# Values estimated by a neural network for known or invented materials

ML-hybrid DFT (HSE06) gives In₂NiC₆ (P4/mmm, No. 123) a formation enthalpy of 0.26 eV/atom. ML-DFT (r2SCAN) gives Sc2Pt3Au3 (R32) a formation enthalpy of -0.81 eV/atom. ML-DFT (r2SCAN) predicts that Ba₃GaSn₂O₉ (P3̄m1, No. 164) has a formation enthalpy of -2.36 eV/atom. ML-DFT (r2SCAN) predicts that Pd₂AgAs (P2₁/c, No. 14) has a formation enthalpy of -0.26 eV/atom. ML-HSEsol predicts that RbBSbO4F (P3) has a formation enthalpy of -2.14 eV/atom. ML-DFT (r2SCAN) gives Mg₁₀Nb₃Fe₄Co₆ (P4/mmm, No. 123) a formation enthalpy of 0.07 eV/atom. ML-DFT (r2SCAN) gives Ac₄CoO₉ (P1, No. 1) a formation enthalpy of -2.80 eV/atom. ML-r2SCAN+rVV10 predicts that Cs₄Nb₂TeSCl₁₀ (I4̄2m, No. 121) has a formation enthalpy of -1.87 eV/atom.